Approximate values from a learned model for possibly hypothetical materials

* hexagonal Tc(0001) with a cubic NbN(100) overlayer: ML-r2SCAN+rVV10 (remark: this method failed a lab check) work of separation 3.27 J/m²
* OsMn deposited on a-HfSiO4, with 7 interfacial O atoms per nm²: ML-r²SCAN (remark: a learned potential made the glass) unrelaxed work of separation 1.18 J/m²
* interface of β-(Al0.125Ga0.875)2O3 with β-Al2O3, coherently strained to (001)-oriented β-In0.25Ga1.75O3: an ML model of a dielectric-dependent hybrid+SOC (remark: this method failed a lab check) electron barrier from the first layer into the second 1.58 eV
* DyAl in Pm-3m, (100) surface: ML-r²SCAN surface energy 1.43 J/m²
* Zn6GeAs2S in P-4m2, (101) surface: ML-r2SCAN+rVV10 surface energy 0.66 J/m²
* Nd2Zr2O7 in Fd-3m: ML-r2SCAN+rVV10 electron effective mass 0.85 electron masses
* Cd5K7(001) slab in #12: ML-r2SCAN+rVV10 surface energy 0.21 J/m²
* Fm-3m Au(110) on Fm-3m Cu(100), fit 4: ML-r2SCAN+rVV10 (remark: this method failed a lab check) work of separation 2.90 J/m²
* a-AlNH (atomic ratio Al:N:H = 39:22:39, mass density 2.176 g cm⁻³): ML-r²SCAN (remark: a learned potential made the glass) static dielectric constant 7.23
* Sr4Ca11MgO16 in I4/mmm: ML-r²SCAN (remark: without LO-TO splitting) highest zone-center phonon 523 cm⁻¹
* Co alloyed with V (T = 400 K): ML-r²SCAN free energy of segregation to grain boundaries -0.19 eV
* Au2Ta3 in #139: ML-PBEsol+SOC phonon-limited resistivity at 300 K 26.9 μΩ cm
* HfHgF6 in #225: ML-r²SCAN electronic permittivity 2.13
* I4/mcm TiSb2(101) on Fm-3m MgO(100): ML-r2SCAN+rVV10 with HSE06 band edges (remark: this method failed a lab check) electron barrier 3.48 eV
* In6TeO12 in #148, Sn_In: ML-HSE06 (remark: further charges may be stable) transition level above valence band (+1/0) 2.89 eV
* TcMo3Mn4(211) slab in #47: ML-r²SCAN work function 4.18 eV
* AuRh5BiNi6Zr2 in #129: ML-r²SCAN plasma frequency 3.17 eV
* interface of BaTiO3 with La0.5Bi0.5ScO3, coherently strained to (001)-oriented SrSn0.25Ti0.75O3: an ML model of a dielectric-dependent hybrid+SOC (remark: this method failed a lab check) electron barrier from the first layer into the second 1.31 eV
* CdAg2SiTe2Se2 in #5, Sr_Ag, growth conditions giving the lowest defect formation energy: ML-r2SCAN+rVV10 with HSE06 band edges (remark: further charges may be stable) formation energy with Fermi level in mid gap 1.53 eV
* Cu3Al deposited on a-SiO2: ML-r²SCAN (remark: a learned potential made the glass; this method failed a lab check) effective work function 4.12 eV
* antifluorite Li2O(111) with a cubic MgAl2O4(100) overlayer: ML-r2SCAN+rVV10 (remark: this method failed a lab check) work of separation 1.52 J/m²
* Ta2Hf4K3N9 in #12: ML-r²SCAN bulk modulus 154 GPa
* interface of Al0.5625Ga0.4375As0.9375Sb0.0625 with AlAsSb (Sb fraction 0.375), coherently strained to (001)-oriented InP: ML-HSE06+SOC (remark: this method failed a lab check) electron barrier from the first layer into the second 0.08 eV
* cubic ZnSe(111)A with a cubic BAs(110) overlayer: ML-r2SCAN+rVV10 (remark: this method failed a lab check) work of separation 0.72 J/m²
* 1L MoS2 covered by a-Hf0.9Er0.1O1.95: ML-r2SCAN with hybrid band edges (remark: a learned potential made the glass; this method failed a lab check; 4f levels left out) electron barrier 2.46 eV
* Gd4Pu7Ga23Co10 in I212121: ML-r²SCAN plasma frequency 1.49 eV
* hexagonal NbAu2(10-10) with a fcc Au(100) overlayer: ML-r2SCAN+rVV10 (remark: this method failed a lab check) work of separation 3.80 J/m²
* Co3Pd deposited on a-HfO2: ML-r²SCAN (remark: a learned potential made the glass; this method failed a lab check) effective work function 4.44 eV
* cubic RbCl(100) on top of monoclinic ZnWO4(111): ML-r2SCAN+rVV10 with HSE06 band edges valence offset (film less substrate) 0.29 eV
* ZrAsCu in Immm, (011) surface: an ML model of the study of adsorption in HSE06 (starting from r2SCAN+rVV10's structures) adsorption energy of CO by HSE06 -1.23 eV
* Mo(110) on LaScO3(010) (orthorhombic perovskite structure): ML-r2SCAN+rVV10 (remark: this method failed a lab check) work of separation 1.81 J/m²
* a-GeTeS (atomic ratio Ge:Te:S = 18:68:14): ML-r2SCAN+rVV10 (remark: a learned potential made the glass) formation energy 0.02 eV/atom